1. Zr7Au3N2 [Cmmm, no. 65]: ML-r2SCAN elastic constant (C13) 111 GPa
2. Mn2PtAl3 [P4/mmm, no. 123]: ML-r2SCAN elastic constant (C13) 97 GPa